Surrogate-model predictions for materials that may not exist.

crystal	functional	predicted first layer's gap [eV]
GaP0.1875Sb0.8125/Al0.75Ga0.25P heterostructure on Al0.5625Ga0.4375P(001)	ML-HSE06+SOC	0.405
In0.9375Ga0.0625As0.5P0.4375Sb0.0625/Al0.375Ga0.625As0.625Sb0.375 heterostructure on InP(001)	ML-HSE06+SOC	0.64
Al0.0625Ga0.9375As0.5P0.5/Al0.5Ga0.5P on Al0.4375Ga0.5625P(001)	ML-HSE06+SOC	1.86
InAs/Al0.9375Ga0.0625As0.4375Sb0.5625 on GaSb(110)	ML-HSE06+SOC	0.253
Cd0.25Mg0.75Se0.75Te0.25/Cd0.875Mg0.125S0.875Se0.125 heterostructure on InP(001)	ML-HSE06+SOC	2.27
Al0.375Ga0.625Sb/In0.6875Ga0.3125As0.75Sb0.25 heterostructure on InAs(001)	ML-HSE06+SOC	1.05
Si0.6875Ge0.3125/Si0.25Ge0.75 on Si0.59375Ge0.40625(001)	ML-HSE06+SOC	0.95
GaAs0.3125Sb0.6875/Al0.6875Ga0.3125As0.3125Sb0.6875 heterostructure on InP(001)	ML-HSE06+SOC	0.64